| Crystal | Symmetry | System | Method | Remark | Result |
|---|---|---|---|---|---|
| orthorhombic Mg2CO4 | Pnma, no. 62 | S_O | an ML model of the study of a defect (r2SCAN, against HSE06's band edges) | further charges may be stable | defect formation energy at mid-gap under the most favorable growth conditions 2.5 eV |
| orthorhombic B7AsP6 | P2_12_12, no. 18 | As_P, under the most favorable growth conditions for the defect | ML-r2SCAN+rVV10 with HSE06 band edges | further charges may be stable | ΔHf (EF = E_VBM + Eg/2) 0.4 eV |
| orthorhombic Sr2ScGaS5 | Cmc2_1, no. 36 | La_Sr, under the most favorable growth conditions for the defect | ML-r2SCAN with HSE06 band edges | further charges may be stable | ΔHf (EF = E_VBM + Eg/2) -0.5 eV |
| trigonal Cu2ScGaO4 | P-3m1, no. 164 | Zr_Sc, under the most favorable growth conditions for the defect | ML-r2SCAN with HSE06 band edges | further charges may be stable | ΔHf (EF = E_VBM + Eg/2) 1.3 eV |
| SnSe2 | P2/c | Ni on Sn's site, in the growth that favours it most | ML-r2SCAN+rVV10 with HSE06 band edges | further charges may be stable | ΔHf (EF = E_VBM + Eg/2) 0.9 eV |
| monoclinic Ba3In2P4 | C2/c, no. 15 | Al_In, under the most favorable growth conditions for the defect | ML-r2SCAN with HSE06 band edges | further charges may be stable | ΔHf (EF = E_VBM + Eg/2) 0.1 eV |
| cubic ordered Mg0.75Cd0.25Te | P-43m, no. 215 | Sb_Te, under the most favorable growth conditions for the defect | ML-r2SCAN+rVV10 with HSE06 band edges | further charges may be stable | ΔHf (EF = E_VBM + Eg/2) 1.2 eV |
| Sr2BN2F | Pnma | Be on B's site, in the growth that favours it most | ML-r2SCAN with HSE06 band edges | further charges may be stable | ΔHf (EF = E_VBM + Eg/2) 1.2 eV |